Compound & Functional & Remark & Result \\
\hline
junction between β-(AlxGa1−x)2O3 (x = 0.75) and β-Al0.5In0.25Ga1.25O3, (−201) orientation, at the in-plane lattice constant of β-Ga2O3 & an ML model of a dielectric-dependent hybrid+SOC & this method failed a lab check & VBM of β-Al1.5Ga0.5O3 relative to β-Al0.5In0.25Ga1.25O3 -0.51 eV \\
β-Al0.25In0.25Ga1.5O3/β-In0.25Ga1.75O3 on β-Al0.75In0.25GaO3(001) & an ML model of a dielectric-dependent hybrid+SOC & this method failed a lab check & VBM of β-Al0.25In0.25Ga1.5O3 relative to β-In0.25Ga1.75O3 0.01 eV \\
junction between β-Al1.25In0.25Ga0.5O3 and β-Al1.25In0.5Ga0.25O3, (−201) orientation, at the in-plane lattice constant of β-Al0.5In0.25Ga1.25O3 & an ML model of a dielectric-dependent hybrid+SOC & this method failed a lab check & VBM of β-Al1.25In0.25Ga0.5O3 relative to β-Al1.25In0.5Ga0.25O3 -0.22 eV \\
junction between SrHfO3 and Ba0.5Pb0.5Hf0.5Ti0.5O3, (001) orientation, at the in-plane lattice constant of PrScO3 & an ML model of a dielectric-dependent hybrid+SOC & this method failed a lab check & VBM of SrHfO3 relative to Ba0.5Pb0.5Hf0.5Ti0.5O3 -1.05 eV \\
junction between BiScO3 and CaZrO3, (001) orientation, at the in-plane lattice constant of KTaO3 & an ML model of a dielectric-dependent hybrid+SOC & this method failed a lab check & VBM of BiScO3 relative to CaZrO3 1.26 eV \\
junction between Ba0.5Sr0.5Sn0.5Ti0.5O3 and CaSnO3, (001) orientation, at the in-plane lattice constant of LaScO3 & an ML model of a dielectric-dependent hybrid+SOC & this method failed a lab check & VBM of Ba0.5Sr0.5Sn0.5Ti0.5O3 relative to CaSnO3 0.46 eV \\
PbZr0.25Sn0.75O3/PbTi0.5Ge0.5O3 on PbZr0.25Sn0.75O3(001) & an ML model of a dielectric-dependent hybrid+SOC & this method failed a lab check & VBM of PbZr0.25Sn0.75O3 relative to PbTi0.5Ge0.5O3 -0.29 eV \\
junction between SrxPb1−xSnO3 (x = 0.5) and BiScxIn1−xO3 (x = 0.25), (001) orientation, at the in-plane lattice constant of LaScO3 & an ML model of a dielectric-dependent hybrid+SOC & this method failed a lab check & VBM of Sr0.5Pb0.5SnO3 relative to BiSc0.25In0.75O3 -0.36 eV \\